Te3Mo4W2Se3S6 (space group P3m1), at 300 K; ML-r2SCAN+rVV10; tunnelling percent of conductivity 0.0
monoclinic VO(OH) (vanadium(III) oxide hydroxide) (space group C2/m), 300 K; ML-r2SCAN+U; tunnelling percent of conductivity 1.0
monoclinic Na2NpGaN4 (space group P2/m), 300 K; ML-r2SCAN; tunnelling percent of conductivity 4.8
triclinic Gd3Y2Al5Ag10S20 (space group P-1), 300 K; ML-r2SCAN+rVV10; tunnelling percent of conductivity 47.1